Surrogate-model predictions

* gallium (010) bonded to Pt-terminated PtCoO2 (0001): estimated r2SCAN+rVV10 (remark: this method has passed no lab check, and failed one on pairs that react) work of separation W_sep 4.54 J/m²
* film of CsCl-type NdCd (110) on tetragonal tin dioxide (110): estimated r2SCAN+rVV10 (remark: this method failed a lab check: work of separation) work of separation W_sep 2.76 J/m²